Estimated by a model fitted to DFT

According to ML-estimated r2SCAN+rVV10, Os(0001) on Ti-ended Ti5Si3(10−11) (Mn5Si3 structure) (remark: this method has passed no lab check, and failed one on pairs that react) has a work of separation of 4.67 J/m².
At the ML-estimated r2SCAN+rVV10 level, an orthorhombic Cu₃Ge(001)/cubic TaN(100) junction shows a work of separation of 2 J/m².
According to ML-estimated r2SCAN+rVV10, a C15 LuIr₂(100)/tetragonal MnGa(001) junction has a work of separation of 4.2 J/m².
According to ML-estimated r2SCAN+rVV10, a tetragonal Nb₃B₂(110)/cubic LaSn₃(100) junction has a work of separation of 3.13 J/m².